Estimates for ideal, clean interfaces

Within ML-estimated r2SCAN+rVV10, a body-centered cubic Mo(111)/layered perovskite Ca₃Ti₂O₇(100) junction (remark: this method failed a lab check: work of separation) is found to have an ideal work of separation of 1.89 J/m^2.

an orthorhombic ScGe(010)/cubic SrPd₂(100) junction was studied in ML-estimated r2SCAN+rVV10, where its ideal work of separation equals 2.33 J/m^2.